Values estimated by a neural network

According to ML-r²SCAN, a-Ni48Ta29Sr23 (at.%) (remark: a learned potential made the glass) has a formation energy of 0.04 eV/atom.

At the ML-r²SCAN+rVV10 level, amorphous Fe oxide (remark: a learned potential made the glass) shows a formation energy of -1.96 eV/atom.

According to ML-r²SCAN, melt-quenched amorphous Ti18Ta17C65 (at.%) (remark: a learned potential made the glass) has a formation energy of -0.23 eV/atom.

At the ML-r²SCAN+rVV10 level, amorphous Si38As18Te26S18 (remark: a learned potential made the glass) shows a formation energy of -0.10 eV/atom.

According to ML-r²SCAN+rVV10, amorphous Hf84Al10Ni6 oxide (remark: a learned potential made the glass) has a formation energy of -3.62 eV/atom.

At the ML-r²SCAN+rVV10 level, melt-quenched amorphous Ag17Sb32Te51 (at.%) (remark: a learned potential made the glass) shows a formation energy of 0.02 eV/atom.

At the ML-r²SCAN+rVV10 level, amorphous Te35Ge6Se59 (remark: a learned potential made the glass) shows a formation energy of 0.03 eV/atom.

At the ML-r²SCAN+rVV10 level, melt-quenched amorphous Ge18As27Se37S18 (at.%) (remark: a learned potential made the glass) shows a formation energy of -0.12 eV/atom.

According to ML-r²SCAN+rVV10, melt-quenched amorphous (ZnO)0.529(Al2O3)0.265(In2O3)0.206 (remark: a learned potential made the glass) has a formation energy of -2.25 eV/atom.

At the ML-r²SCAN+rVV10 level, amorphous In22Pb14As20Se44 (remark: a learned potential made the glass) shows a formation energy of -0.36 eV/atom.

At the ML-r²SCAN+rVV10 level, melt-quenched amorphous Si16Sb23Se5S56 (at.%) (remark: a learned potential made the glass) shows a formation energy of -0.39 eV/atom.

At the ML-r²SCAN+rVV10 level, amorphous 39.3In2O3–30ZnO–27.1SnO2–3.6Al2O3 (mol%) (remark: a learned potential made the glass) shows a formation energy of -1.81 eV/atom.

At the ML-r²SCAN+rVV10 level, melt-quenched amorphous P2O5–Nb2O5 (90 mol% P2O5, 10 mol% Nb2O5) (remark: a learned potential made the glass) shows a formation energy of -2.26 eV/atom.

At the ML-r²SCAN+rVV10 level, amorphous Ag62Ta27Al11 oxynitride with 16% N (remark: a learned potential made the glass) shows a formation energy of -1.70 eV/atom.

At the ML-r²SCAN+rVV10 level, melt-quenched amorphous (SiO2)0.701(P2O5)0.253(Y2O3)0.045 (remark: a learned potential made the glass) shows a formation energy of -2.76 eV/atom.

At the ML-r²SCAN+rVV10 level, melt-quenched amorphous Ta0.53Mg0.47O0.916N0.586 (remark: a learned potential made the glass) shows a formation energy of -2.31 eV/atom.